A fitted model's guesses for possibly hypothetical materials (not simulated directly):

(011) CdF₂₇I₃Sr₂ surface (P1̄), from the bulk band edges / ML-r2SCAN+rVV10 / valence band maximum below the vacuum level: 10.11 eV
Sb(011̄2)–single-layer WSSe (Se side down) interface / ML-r2SCAN+rVV10 with HSE06 band edges (remark: this method failed a lab check) / n-type Schottky barrier: 0.94 eV
Bi in W at 900 K / ML-DFT (r2SCAN) / GB segregation free energy: -2.30 eV
Ba₃SnO(110) (Pm3̄m)/Pd(110) (Fm3̄m) / ML-r2SCAN+rVV10 (remark: this method failed a lab check) / work of separation: 2.40 J/m^2
BaCaRhGa (R3m), (01-12) surface / ML-DFT (r2SCAN) / r²SCAN ΔE_ads(H): -0.64 eV
Si₀.₆₇Y₀.₂₁Ta₀.₁₂O₁.₈₁₂N₀.₀₉₅ glass / an ML model of a learned potential / mass density: 3.54 g/cc
Si₂₃Sb₂₅Te₁₄S₃₈ glass / ML-r2SCAN+rVV10 (remark: a learned potential made the glass) / Young's modulus E: 17.6 GPa
Fe₈₁C₆H₁₃ glass / ML-DFT (r2SCAN) (remark: a learned potential made the glass; the modulus is about 15% above a fully relaxed glass's) / Young's modulus E: 146 GPa
Li₅O₁₅P₂V₃ (C2/c) / ML-r2SCAN+U, with HSE06's ε∞ / static dielectric constant ε0: 9.8
(105) IrPt₂Sr surface (I4/mmm) / ML-DFT (r2SCAN) / E_vac − EF: 3.23 eV
Ga₂PtRh₃ (Pmc2₁), neutral missing Rh atom (v_{Rh}), μ_Rh at the Rh-rich limit / ML-DFT (r2SCAN) / E_form: 0.85 eV
CaMg2 on CdS(0001) / ML-DFT (r2SCAN) / interfacial energy γ: -2.65 J/m^2